Estimates for ideal, clean interfaces

Pm-3n Nb<sub>3</sub>Au(110) on top of Pnma Ir<sub>2</sub>Si(100) | estimated r2SCAN+rVV10 | interfacial work of separation 5.65 J m⁻²
Im-3m tungsten(111) on top of P-3m1 hafnium diselenide (0001) | estimated r2SCAN+rVV10 (remark: this method failed a lab check: work of separation) | interfacial work of separation 1.47 J m⁻²
I4/mmm VNi3(001) on R-3m CdCN2(01-12) | estimated r2SCAN+rVV10 (remark: this method failed a lab check: work of separation) | interfacial work of separation 2.03 J m⁻²
Pm-3m YbIn(111) on top of Pnnm osmium diphosphide (010) | estimated r2SCAN+rVV10 (remark: this method failed a lab check: work of separation) | interfacial work of separation 2.28 J m⁻²
I4/mmm molybdenum disilicide (110) on top of I4/mmm NbPd<sub>3</sub>(001) | estimated r2SCAN+rVV10 | interfacial work of separation 4.48 J m⁻²
Fd-3m YIr2(111) on Fm-3m Pt(111) | estimated r2SCAN+rVV10 | interfacial work of separation 4.56 J m⁻²
P-3m1 titanium diselenide (0001) on top of P6/mmm lithium nitride (10-10) | estimated r2SCAN+rVV10 (remark: this method failed a lab check: work of separation) | interfacial work of separation 0.76 J m⁻²
P42/mnm IrO2(100) on P6/mmm ThNi2(0001) | estimated r2SCAN+rVV10 | interfacial work of separation 5.34 J m⁻²
I4/mmm diplatinum silicide (112) on top of Cmm2 V<sub>2</sub>MoO<sub>8</sub>(010) | estimated r2SCAN+rVV10 (remark: this method failed a lab check: work of separation) | interfacial work of separation 1.24 J m⁻²
Fm-3m cadmium fluoride (110) on top of Fd-3m magnesium scandium sulfide (110) | estimated r2SCAN+rVV10 | interfacial work of separation 1.07 J m⁻²
C2 Ni<sub>5</sub>Ge<sub>3</sub>(110) on top of I4/mmm Mn<sub>2</sub>Au(103) | estimated r2SCAN+rVV10 | interfacial work of separation 2.79 J m⁻²
Im-3m chromium(111) on top of R-3m RbSmO<sub>2</sub>(0001) | estimated r2SCAN+rVV10 (remark: this method failed a lab check: work of separation) | interfacial work of separation 0.37 J m⁻²